ML-r²SCAN with hybrid band edges gives an a-Be0.6Y0.4O1.2/GaN gate stack (remark: a learned potential made the glass; this method failed a lab check) a conduction band offset (Be0.6Y0.4O1.2 minus GaN) of 2.1 eV.
ML-r²SCAN+rVV10 gives the (001) face of KBa5PtBi2 intermetallic (space group #71) a surface formation energy of 0.4 J/m^2.